According to ML-r2SCAN+rVV10 with HSE06 band edges, a film of P4_2/mnm RuO2(100) on F-43m GaSb(100) (remark: this method failed a lab check) has an n-SBH of 0.75 eV.
At the ML-r2SCAN+rVV10 with HSE06 band edges level, a film of P6/mmm YB2(10-10) on Pnma SrY2O4(100), lattice match 3 (remark: this method failed a lab check) shows an n-SBH of 1.96 eV.
At the ML-r2SCAN+rVV10 with HSE06 band edges level, a film of Fm-3m Ag(110) on Pnma GdGaO3(100) (remark: this method failed a lab check; 4f levels left out) shows an n-SBH of 2.14 eV.
At the ML-r2SCAN+rVV10 with HSE06 band edges level, a film of Pm-3m LaPd3(100) on Pc Ag2ZnSiS4(010) (remark: this method failed a lab check) shows an n-SBH of 1.29 eV.
According to ML-r2SCAN+rVV10 with HSE06 band edges, a film of P6_3/mmc C(0001) on Aea2 Si2CN4(100) (remark: this method failed a lab check) has an n-SBH of 2.62 eV.
According to ML-r2SCAN+rVV10 with HSE06 band edges, a film of P6/mmm LaGa2(10-11) on F-43m BN(110) (remark: this method failed a lab check) has an n-SBH of 2.39 eV.
At the ML-r2SCAN+rVV10 with HSE06 band edges level, a film of P6_3/mmc AuSn(10-10) on I-43d Sc4C3(110) (remark: this method failed a lab check) shows an n-SBH of 0.83 eV.
At the ML-r2SCAN+rVV10 with HSE06 band edges level, a film of P6/mmm ScB2(0001) on Pnnm FeAs2(101) (remark: this method failed a lab check) shows an n-SBH of 0.63 eV.
At the ML-r2SCAN+rVV10 with HSE06 band edges level, Pm-3m YPd3(100) on Pm-3m BaSnO3(100) (remark: this method failed a lab check) shows an n-SBH of -0.61 eV.
According to ML-r2SCAN+rVV10 with HSE06 band edges, a film of P6_3/mcm Y5Si3(10-10) on I-42d AgInSe2(110) (remark: this method failed a lab check) has an n-SBH of -0.24 eV.
According to ML-r2SCAN+rVV10 with HSE06 band edges, Cmcm HfSi2(010) on R-3m Bi2Te3(0001) (remark: this method failed a lab check) has an n-SBH of -0.84 eV.
According to ML-r2SCAN+rVV10 with HSE06 band edges, Pm-3n Nb3Sn(111) on R-3m Bi2Te2S(0001) (remark: this method failed a lab check) has an n-SBH of -0.48 eV.
According to ML-r2SCAN+rVV10 with HSE06 band edges, a film of Pm-3m TbHg(110) on P6_3mc InN(10-10) (remark: this method failed a lab check; 4f levels left out) has an n-SBH of -0.80 eV.
At the ML-r2SCAN+rVV10 with HSE06 band edges level, a film of I4/m Ti5Te4(100) on Fm-3m MgO(100), lattice match 2 (remark: this method failed a lab check) shows an n-SBH of 3.86 eV.
At the ML-r2SCAN+rVV10 with HSE06 band edges level, Fm-3m Ag(100) on I-43d Sc4C3(100) (remark: this method failed a lab check) shows an n-SBH of 0.81 eV.
At the ML-r2SCAN+rVV10 with HSE06 band edges level, a film of C2/m TaSb2(10-1) on R-3m Cs2O(0001) (remark: this method failed a lab check) shows an n-SBH of 1.70 eV.
At the ML-r2SCAN+rVV10 with HSE06 band edges level, a film of P-3m1 PdTe2(0001) on P4/nmm BaHfN2(001) (remark: this method failed a lab check) shows an n-SBH of 1.74 eV.
According to ML-r2SCAN+rVV10 with HSE06 band edges, P6/mmm LaCu2(0001) on R-3c Ga2O3(0001) (remark: this method failed a lab check) has an n-SBH of 0.27 eV.
According to ML-r2SCAN+rVV10 with HSE06 band edges, I4/mmm MoSi2(001) on F-43m BeS(100), fit 2 (remark: this method failed a lab check) has an n-SBH of 1.97 eV.
At the ML-r2SCAN+rVV10 with HSE06 band edges level, P63/mmc Ta2GaC(0001) on Pm-3m KZnF3(100) (remark: this method failed a lab check) shows an n-SBH of 1.91 eV.
According to ML-r2SCAN+rVV10 with HSE06 band edges, a film of R-3m SrSn2As2(0001) on F-43m ZnS(110) (remark: this method failed a lab check) has an n-SBH of 1.14 eV.
According to ML-r2SCAN+rVV10 with HSE06 band edges, a film of Fm-3m Rh(110) on R-3c Ba3W2O9(01-12) (remark: this method failed a lab check) has an n-SBH of 1.48 eV.
At the ML-r2SCAN+rVV10 with HSE06 band edges level, a film of R-3m HgIn(11-20) on R-3 CaSnF6(01-12) (remark: this method failed a lab check) shows an n-SBH of 0.85 eV.
At the ML-r2SCAN+rVV10 with HSE06 band edges level, P42/mnm MoO2(100) on R-3 CaSnO3(0001) (remark: this method failed a lab check) shows an n-SBH of 3.80 eV.
According to ML-r2SCAN+rVV10 with HSE06 band edges, a film of Fm-3m Pt(100) on P-4m2 InGaP2(112) [zincblende (110)] (remark: this method failed a lab check) has an n-SBH of 0.83 eV.
At the ML-r2SCAN+rVV10 with HSE06 band edges level, a film of Pm-3m FeNi3(110) on Pm-3m TlBr(110) (remark: this method failed a lab check) shows an n-SBH of 0.04 eV.
At the ML-r2SCAN+rVV10 with HSE06 band edges level, a film of I4/mcm Zr2Ni(110) on R-3c Fe2O3(01-12) (remark: this method failed a lab check) shows an n-SBH of 1.04 eV.
According to ML-r2SCAN+rVV10 with HSE06 band edges, a film of Pm-3m HfRu(111) on Pnma Sr3GeO(010) (remark: this method failed a lab check) has an n-SBH of 0.80 eV.
At the ML-r2SCAN+rVV10 with HSE06 band edges level, Pnnm PtGe2(101) on Pnma GeS(100), fit 2 (remark: this method failed a lab check) shows an n-SBH of 0.90 eV.
According to ML-r2SCAN+rVV10 with HSE06 band edges, a film of P6_3/mmc Sr(10-11) on Cmce Bi2TeO6(111) (remark: this method failed a lab check) has an n-SBH of -0.06 eV.
At the ML-r2SCAN+rVV10 with HSE06 band edges level, Pmmn Ag3Sn(001) on Pbcn CaNb2O6(100) (remark: this method failed a lab check) shows an n-SBH of 2.21 eV.
At the ML-r2SCAN+rVV10 with HSE06 band edges level, a film of I4_1md NbP(101) on Amm2 BaTiO3(100) (remark: this method failed a lab check) shows an n-SBH of 0.33 eV.